Estimates for ideal, clean interfaces

According to surrogate r2SCAN+rVV10, Co2MnSi(110) on V5Si3(110) has a work of separation W_sep of 4.5 J m-2. According to surrogate r2SCAN+rVV10, Pm-3m PrHg(110) on I4/mmm SrO2(001) (remark: this method failed a lab check: work of separation) has a work of separation W_sep of 2.91 J m-2. According to surrogate r2SCAN+rVV10, the Ta(110)/Ti-terminated CaTiO3(010) (orthorhombic perovskite type) interface (remark: this method failed a lab check: a work of adhesion's change between two substrates) has a work of separation W_sep of 2.65 J m-2. At the surrogate r2SCAN+rVV10 level, ZrN(100) on RbLaSe2(0001) (remark: this method failed a lab check: work of separation) shows a work of separation W_sep of 0.21 J m-2. At the surrogate r2SCAN+rVV10 level, hexagonal La(0001) on NiSi(011) shows a work of separation W_sep of 3.18 J m-2. At the surrogate r2SCAN+rVV10 level, Cu3Al(100) on Ti2N(111) shows a work of separation W_sep of 3.3 J m-2. At the surrogate r2SCAN+rVV10 level, Pd(111) on HfC(110) (rock salt structure) (remark: this method has passed no lab check, and failed one on pairs that react) shows a work of separation W_sep of 4.65 J m-2. According to surrogate r2SCAN+rVV10, PtGe2(110) on HoS(100) has a work of separation W_sep of 1.44 J m-2. According to surrogate r2SCAN+rVV10, CaCd2Sb2(01-11) on KLaTe2(01-12) has a work of separation W_sep of 1.1 J m-2. At the surrogate r2SCAN+rVV10 level, Cu2CdSiTe4(110) on BaZrO3(110) shows a work of separation W_sep of 0.82 J m-2. At the surrogate r2SCAN+rVV10 level, ZnO(10-10) on BiGaO3(010) shows a work of separation W_sep of 0.68 J m-2. According to surrogate r2SCAN+rVV10, the Ti(0001)/WSi2(001) (molybdenum disilicide type) interface (remark: this method has passed no lab check, and failed one on pairs that react) has a work of separation W_sep of 4.65 J m-2. At the surrogate r2SCAN+rVV10 level, Nb2C(100) on Pd5B2(201) shows a work of separation W_sep of 3.87 J m-2. According to surrogate r2SCAN+rVV10, CuPd(110) on AlF3(01−12) (rhombohedral trifluoride structure) (remark: this method failed a lab check: a work of adhesion's change between two substrates) has a work of separation W_sep of 0.36 J m-2. At the surrogate r2SCAN+rVV10 level, KErS2(0001) on CrI3(0001) shows a work of separation W_sep of 0.26 J m-2. At the surrogate r2SCAN+rVV10 level, YNiSb(100) on CuInTe2(001) shows a work of separation W_sep of 1.66 J m-2. According to surrogate r2SCAN+rVV10, Ta2Se(001) on Ni(100) has a work of separation W_sep of 1.93 J m-2. According to surrogate r2SCAN+rVV10, CaTi2O4(001) on Ru4Si3(010) has a work of separation W_sep of 2.15 J m-2. According to surrogate r2SCAN+rVV10, K(110) on zinc-blende BN(110) (remark: this method failed a lab check: work of separation) has a work of separation W_sep of 0.92 J m-2. According to surrogate r2SCAN+rVV10, Pm-3m YZn(100) on Pmmn Ag3Sn(100) has a work of separation W_sep of 2.29 J m-2. At the surrogate r2SCAN+rVV10 level, ScNi2(100) on ZnSiO3(110) (remark: this method failed a lab check: work of separation) shows a work of separation W_sep of 2.48 J m-2. According to surrogate r2SCAN+rVV10, Bi2Ru2O7(100) on RbDyO2(10-14) (remark: this method failed a lab check: work of separation) has a work of separation W_sep of 1.29 J m-2. At the surrogate r2SCAN+rVV10 level, P4/mmm TiAl(101) on Pm-3m PrB6(111) shows a work of separation W_sep of 3.37 J m-2. According to surrogate r2SCAN+rVV10, body-centered cubic W(111) on Nb3B2(100) has a work of separation W_sep of 5.65 J m-2.